Estimates for ideal, clean interfaces

When a MoB₂(101̄4)/RuAl(100) junction is calculated with ML-r2SCAN+rVV10, the work of separation is 5 J/m2.
When a Ru₂Si(010)/Au(100) junction is calculated with ML-r2SCAN+rVV10, the work of separation is 3.08 J/m2.
When a TaRu(101)/Ti₅Si₃(0001) junction is calculated with ML-r2SCAN+rVV10, the work of separation is 4.1 J/m2.
When a Cs(110)/Ag₃PO₄(110) junction is calculated with ML-r2SCAN+rVV10 (remark: this method failed a lab check: work of separation), the work of separation is 1.53 J/m2.
When a Ta₂N(101̄0)/MgTiO₃(011̄2) junction is calculated with ML-r2SCAN+rVV10 (remark: this method failed a lab check: work of separation), the work of separation is 2.98 J/m2.
We ran ML-r2SCAN+rVV10 on a Co₂FeAl(110)/Bi₂Te₃(0001) junction (remark: this method failed a lab check: work of separation) and found that its work of separation is 1.09 J/m2.
We ran ML-r2SCAN+rVV10 on Pm-3m TmAu(100) on I4/m Ti4O5(100) and found that its work of separation is 2.73 J/m2.
When Pm-3m ZrIr3(111) on Fm-3m Th(111) is calculated with ML-r2SCAN+rVV10, the work of separation is 4.1 J/m2.
When Fm-3m Ag(110) on P4/nmm AgLaOS(001) is calculated with ML-r2SCAN+rVV10 (remark: this method failed a lab check: work of separation), the work of separation is 1.67 J/m2.
When a Sc₂C(0001)/RbErO₂(101̄4) junction is calculated with ML-r2SCAN+rVV10 (remark: this method failed a lab check: work of separation), the work of separation is 1.34 J/m2.
When Fm-3m Au(111) on Pnma ZrGe(010) is calculated with ML-r2SCAN+rVV10, the work of separation is 2.64 J/m2.
When P213 PdGa(111) on P4/mmm CoPt(101) is calculated with ML-r2SCAN+rVV10, the work of separation is 3.08 J/m2.
We ran ML-r2SCAN+rVV10 on P63/mmc Pt2Si3(0001) on Cmcm AgCuS(001) (remark: this method failed a lab check: work of separation) and found that its work of separation is 2.14 J/m2.
When a body-centered cubic W(100)/W₂C(111) junction is calculated with ML-r2SCAN+rVV10, the work of separation is 5.71 J/m2.
When a Mo(111)/KYS₂(101̄1) junction is calculated with ML-r2SCAN+rVV10 (remark: this method failed a lab check: work of separation), the work of separation is 1.17 J/m2.
We ran ML-r2SCAN+rVV10 on an Os(0001)/LaH₂(111) junction and found that its work of separation is 2.91 J/m2.